Estimates from a network trained on simulations for real and hypothetical materials

Q: What does ML-r²SCAN+rVV10 give for AgBrCl2 (No. 166)?
A: The estimated Eg^dir is 1.09 eV.

Q: What does ML-r²SCAN shifted to the HSE06 gap give for AlWPaO6 (No. 163)?
A: The refractive index n in the crystallographic c direction at λ = 589 nm is 2.22.

Q: What does ML-DFT-r2SCAN give for CsZnVO4 (Pna21)?
A: The r2SCAN Eg w/o SOC is 3.88 eV.

Q: What does ML-DFT-r2SCAN give for SrFY4 (Cmmm)?
A: The Debye temp. is 248 K.

Task: estimate the ML-DFT-r2SCAN result for Rb2PtHg (P-3m1).
Answer: average speed of sound 1.176 km/s

Q: What does ML-DFT-r2SCAN give for strontium dibromide (No. 61)?
A: The Young's modulus of elasticity is 32.5 GPa.

Q: What does ML-r²SCAN+rVV10 give for EuHg7P16 (P-6m2)?
A: The avg. Im ε_inter for λ from 800 to 2500 nm is 5.6.

Task: estimate the ML-r²SCAN with HSE06 band edges result for Ni substituting for Ta in double perovskite strontium yttrium tantalate (defect formation energy minimized over growth conditions) (remark: further charges may be stable).
Answer: defect formation energy at the valence band maximum (q = +2) 0.45 eV

Task: estimate the ML-r²SCAN+rVV10 result for a film of hexagonal InN(10-10) on cubic VH2(111).
Answer: shortest film–substrate distance 1.84 Å

Q: What does ML-DFT-r2SCAN give for the (010) surface of Lu2Si2O7 (P21/c)?
A: The offset of occupied surface levels above the VB edge is 0.506 eV.

Task: estimate the ML-r²SCAN + SOC result for FeSn2GeS4 (No. 1).
Answer: linear spin-splitting coefficient for holes 0.1108 eV Å

Q: What does ML-r²SCAN+rVV10 give for Ca5TeSe4 (No. 87)?
A: The bulk modulus B is 51 GPa.